Values estimated by a neural network for known or invented materials.

We ran ML-r2SCAN on PtTa on amorphous HfSiO4 (remark: a learned potential made the glass; this method failed a lab check) and found that its Φm,eff is 4.45 eV.

When Rh3Zn/HfO2 is calculated with ML-r2SCAN (remark: a learned potential made the glass; this method failed a lab check), the Φm,eff is 4.48 eV.

When largely disordered TaMg/Al2O3, with 2 O/nm² at the interface is calculated with ML-r2SCAN (remark: a learned potential made the glass; this method failed a lab check), the Φm,eff is 3.42 eV.

We ran ML-r2SCAN on CdPt on amorphous SiO2 (remark: a learned potential made the glass; this method failed a lab check) and found that its Φm,eff is 3.96 eV.